Estimates, from a fitted model

Each compound, then its ML-estimated linear thermal expansion coefficient [10⁻⁶/K]
cadmium bromide (CdBr): 38
Mo(BrS)₂: 27
Li₂Hg₃S₃O₁₀: 21
N6Cl4O2: 35
HfAu2: 11
scandium zirconium silicide (Sc₀.₉Zr₀.₁Si₃): 12
hexagonal CRhSnZr (P6₃/mmc, No. 194): 9
Sm₀.₁₅Er₀.₈₅ intermetallic: 11